{"compound": "Ca2MgSbAs", "space_group": "Cmc21", "method": "ML-r2SCAN+rVV10", "characteristic Debye temperature Θ [K]": 312}
{"compound": "Hf2TiGe", "space_group": "Immm", "method": "ML-r²SCAN", "stiffness matrix element C33 [GPa]": 204}
{"compound": "BeMnTe2", "space_group": "R3m", "method": "ML-r²SCAN", "effective mass of electrons in the (001) plane [m₀]": 1.15}
{"compound": "Ir2NbIn", "space_group": "P4/mmm", "method": "ML-r²SCAN", "reflectivity for light of wavelength 450 nm [%]": 53.2}
{"compound": "IrMo2O6", "space_group": "P42/mnm", "method": "ML-r²SCAN", "saturation magnetic polarisation Js [T]": 0.159}
{"compound": "TlIn2I9", "space_group": "C2/m", "method": "ML-r2SCAN+rVV10", "electron effective mass mn* (density of states) [m₀]": 1.37}
{"compound": "Cr2IrIn", "space_group": "P4/mmm", "method": "ML-r²SCAN", "interband imaginary permittivity ε″ at 1.25 eV": 25.2}
{"compound": "Rb2IrGeO", "space_group": "P4/mmm", "method": "ML-r2SCAN+rVV10", "highest plasma frequency ωp in any direction [eV]": 5.12}
{"compound": "TmMoO4Cl", "space_group": "P-1", "method": "ML-r²SCAN", "stiffness matrix element C12 [GPa]": 43}
{"compound": "La2Cu3GaAl4", "space_group": "P-4m2", "method": "ML-r²SCAN", "universal anisotropy index A^U": 0.40}
{"compound": "PdZn2", "space_group": "R-3m", "method": "ML-r²SCAN", "resistivity–mean free path product along the worst axis [×10⁻¹⁶ Ω m²]": 12.8}
{"compound": "AgInGeS4", "space_group": "I-4", "method": "ML-r²SCAN", "vibrational free energy at 50 K [meV/atom]": 36.1}